# Approximate values from a learned model for real and hypothetical materials (not first-principles results)

[ML-r2SCAN] Ca4InBi4 [P3m1]: estimated band gap Eg = 0.00 eV
[ML-r2SCAN] a-SiO2/(V,Lu)Ox/a-HfO2 (V:Lu = 75:25 in the interlayer) (remark: a learned potential made the glass; this method failed a lab check; the HfO2 is largely crystalline): Vt shift = -0.147 V
[ML-r2SCAN+rVV10 with HSE06 band edges] Fd-3m TiW(111) [bcc (111)] on C2/m In2Si2O7(110) (remark: this method failed a lab check): electron injection barrier = 0.40 eV
[ML-r2SCAN+rVV10] Ru (0001) bonded to C (0001) (graphite structure) (remark: this method failed a lab check): interface separation energy = 0.87 J m-2
[ML-r2SCAN] Ca3V6Zn3In5Rh6 [R3m]: K0 = 105 GPa
[ML-r2SCAN+rVV10 with HSE06 band edges] Tl (0001) bonded to NaCl (001) (rock salt type): electron injection barrier = 2.48 eV
[an ML model of the study of a defect (r2SCAN+rVV10, against HSE06's band edges)] BeZnSe2 [Pmn21], Os on Se's site (remark: further charges may be stable): energy of formation of the defect with the Fermi energy at the gap centre, in the growth limit that favours it = 3.48 eV
[ML-r2SCAN] BiGaO3 [Pna2_1], (011) slab: γ_surf = 0.85 J m-2
[ML-HSE06] C5H9Cl2N3 [P21/c]: estimated band gap Eg = 4.68 eV
[ML-r2SCAN] NaIn3 [R-3m], (10-11) slab: WF = 3.46 eV
[ML-r2SCAN+rVV10] C18H12CuRbN2Se2 [P-1]: me* = 5.6 m0
[ML-r2SCAN with HSE06 band edges] ScGa2 deposited on GaN (000-1) (remark: this method failed a lab check): electron injection barrier = 0.51 eV
[ML-r2SCAN+rVV10] bilayer Ta (remark: this method failed a lab check): separation energy per unit area = 0.399 J m-2
[ML-r2SCAN] SrPdGe3 [I4mm]: ρ(300 K) = 21.6 micro-ohm cm
[ML-r2SCANh] Mg5Zn3Te6Se2 [Pc]: formation energy from the elements = -1.01 eV per atom
[ML-r2SCAN] SrGa3Cu8PtAu2 [P4/mmm]: estimated band gap Eg = 0.00 eV